Machine-learning estimates for real and hypothetical materials:

ML-HSE06 hybrid DFT run on Ru4O3F9 (space group P2_1/c) finished: electronic contribution to the dielectric constant = 7.22
ML-r2SCAN meta-GGA run on Sr26Ac9La3O38 (space group P2_1) finished: electronic contribution to the dielectric constant = 5.51
ML-r2SCAN meta-GGA run on KNa5AlAs3 (space group P2_1/c) finished: electronic contribution to the dielectric constant = 6.37
ML-r2SCAN+U and HSE06 run on SmCaO3 (space group Pnma) finished: electronic contribution to the dielectric constant = 3.89
ML-HSE06 hybrid DFT run on Sc6Mo2Cl2O15 (space group Cmc2_1) finished: electronic contribution to the dielectric constant = 3.81
ML-r2SCAN and r2SCAN+rVV10 run on NaCuSnTeSe (space group Pnma) finished: electronic contribution to the dielectric constant = 12.8
ML-r2SCAN meta-GGA run on Sr2Ga4Se3S5 (space group P-1) finished: high-frequency dielectric constant ε_∞ (r2SCAN) = 5.27
ML-r2SCAN meta-GGA run on KThSnP3 (space group Cmcm) finished: high-frequency dielectric constant ε_∞ (r2SCAN) = 8.2
ML-r2SCAN+U+rVV10 and PBEsol+U run on CuSeCl5 (space group C2) finished: electronic contribution to the dielectric constant = 5.86
ML-r2SCAN and r2SCAN+rVV10 run on BaLa2ZnTeS4 (space group I4/mcm) finished: electronic contribution to the dielectric constant = 6.95
ML-HSE06, on the structure from r2SCAN+U run on Sc2CuO4 (space group I4/mmm) finished: electronic contribution to the dielectric constant = 4.77
ML-r2SCAN meta-GGA run on Ca6ZrSe8 (space group Fm-3m) finished: high-frequency dielectric constant ε_∞ (r2SCAN) = 5.39
ML-HSE06 hybrid DFT run on Mg3(SbO4)2 (space group P21/c) finished: electronic contribution to the dielectric constant = 3.09
ML-PBEsol+U run on CrB2WO6 (space group P6_3/m) finished: electronic contribution to the dielectric constant = 4.76
ML-HSE06 hybrid DFT run on VSbS (space group P2_1/c) finished: electronic contribution to the dielectric constant = 20.6
ML-r2SCANh run on TlBi25O39 (space group Pbca) finished: electronic contribution to the dielectric constant = 5.61
ML-HSE06, on the structure from r2SCANh run on AlBiO3 (space group P3_221) finished: ε_∞ (HSE06) = 4.28
ML-HSE06 hybrid DFT run on Nd3CuGeS7 (space group P63) finished: electronic contribution to the dielectric constant = 6.57
ML-HSE06 hybrid DFT run on CaGe(BO3)2 (space group R-3) finished: electronic contribution to the dielectric constant = 2.99
ML-r2SCAN meta-GGA run on Mg3TeSi (space group P3m1) finished: electronic contribution to the dielectric constant = 11.5
ML-r2SCAN meta-GGA run on BaSc2Si3O10 (space group P2_1/m) finished: electronic contribution to the dielectric constant = 3.24
ML-HSE06 hybrid DFT run on Rb2TiTeO6 (space group Fm-3m) finished: electronic contribution to the dielectric constant = 4.60
ML-r2SCAN meta-GGA run on caesium zirconate (space group P-3) finished: high-frequency dielectric constant ε_∞ (r2SCAN) = 3.12
ML-r2SCAN meta-GGA run on Pm3Lu3Al2O12 (space group P312) finished: high-frequency dielectric constant ε_∞ (r2SCAN) = 3.93
ML-HSE06 hybrid DFT run on Pb(OH)Br (space group P21) finished: electronic contribution to the dielectric constant = 4.46
ML-HSE06 hybrid DFT run on Zr2ZnCdCu4S8 (space group P2_12_12) finished: electronic contribution to the dielectric constant = 6.66
ML-HSE06 hybrid DFT run on La5Os2O12 (space group C2/m) finished: electronic contribution to the dielectric constant = 4.91
ML-HSE06 hybrid DFT run on Ra3Sc(CO3)F7 (space group Cmcm) finished: electronic contribution to the dielectric constant = 2.50
ML-r2SCAN+U and HSE06 run on Ni(NbO)2(TeO4)2·4H2O (space group I4/m) finished: electronic contribution to the dielectric constant = 3.43
ML-r2SCAN meta-GGA run on HfNbO4F (space group Cc) finished: high-frequency dielectric constant ε_∞ (r2SCAN) = 4.32
ML-HSE06 hybrid DFT run on Cs6Ba4AlS4Br9 (space group Pnma) finished: electronic contribution to the dielectric constant = 3.04
ML-r2SCAN+U and PBEsol+U run on FeVO3 (space group P21/c) finished: electronic contribution to the dielectric constant = 9.1